Machine-learning estimates, not calculations

LaAlO3 (R-3c), Ga atom at an interstitial site with charge +3, rhombohedral
functional: ML-predicted r2SCAN
kinetic barrier to long-range diffusion: 0.93 eV

In2O3 (Ia-3), Fe migration by the interstitial mechanism, bixbyite, charge +1
functional: surrogate r2SCAN
diffusion barrier: 0.61 eV

rhombohedral YOF, interstitial Nb atoms in charge state +1
functional: ML-estimated HSE06
migration energy: 1.76 eV

Au (Fm-3m), vacancy-mediated rhenium diffusion, fcc, on Au's site, paired with a vacancy of Au
functional: surrogate r2SCAN
rate-limiting migration barrier: 1.32 eV

HfO2, +3 state of In_int, polar orthorhombic
functional: ML-HSE06
migration enthalpy: 2.21 eV

AlAs (F-43m), diffusing O interstitials, q = -2, zinc-blende
functional: ML-r2SCAN
diffusion barrier: 2.09 eV

SiC (P63mc), K migration by the vacancy mechanism, 4H, on Si's site, paired with a vacancy of Si, charge +1
functional: ML-predicted HSE06
energy barrier for diffusion (excluding formation): 5.45 eV

ZnTe (F-43m), vacancy-mediated As diffusion, zinc-blende, on Te's site, paired with a vacancy of Te, charge +1
functional: surrogate r2SCAN
kinetic barrier to long-range diffusion: 1.56 eV

zinc-blende ZnSe, interstitially diffusing Ti in the +2 charge state
functional: surrogate r2SCAN
kinetic barrier to long-range diffusion: 1.2 eV

ZrN (Fm-3m), Ba_Zr bound to a nearest-neighbour Zr vacancy, rock-salt
functional: estimated r2SCAN
activation energy for migration: 3.86 eV

β-Si3N4, O on interstitial sites in the +2 charge state
functional: ML-predicted r2SCAN
migration barrier: 1.41 eV

SnO2 (P42/mnm), I interstitial with charge +3, rutile
functional: ML-estimated r2SCAN
rate-limiting migration barrier: 1.28 eV

Si, +2 state of the Ti interstitial, diamond-cubic
functional: estimated r2SCAN
migration barrier: 1.54 eV

θ-Al2O3, As atom at an interstitial site [+1]
functional: estimated r2SCAN
energy barrier for diffusion (excluding formation): 0.43 eV

MoS2, Ni in interstitial configuration in charge state +2, bulk 2H
functional: ML-HSE06
migration energy: 0.93 eV

Cu2O, W(i)^0, cuprite
functional: surrogate r2SCAN
long-range migration barrier: 1.23 eV